crystal & symmetry & case & theory & E_f (close antisite pair) [eV] \\
\hline
Na2CaGaF7 & Imma & Ga and Ca on each other's sites, charge: 0 & ML-r²SCAN & 1.41 \\